Machine-learning estimates, not calculations

[ML-estimated r2SCAN+rVV10] TiRu(111) on K(111): work of separation = 1.35 J/m²